Estimates, from a fitted model

Note that the room-temperature ML-estimated energy gap of CsZnV3O9 is 3.12 eV.
Note that the room-temperature ML-estimated energy gap of Mo0.6W0.4S1.44Se0.56 is 1.87 eV.
Note that the room-temperature ML-estimated energy gap of CsSb3(SeO6)2 is 3.89 eV.
Note that the room-temperature ML-estimated energy gap of Sr0.41Be0.59FeO2 is 1.98 eV.
Note that the room-temperature ML-estimated energy gap of SrNa4(AlO3)2 is 5.37 eV.
Note that the room-temperature ML-estimated energy gap of CdSe0.23S0.77 is 1.99 eV.
Note that the room-temperature ML-estimated energy gap of Ca4As2I3 is 2.23 eV.
Note that the room-temperature ML-estimated energy gap of Ce3GeAgS7 is 2.49 eV.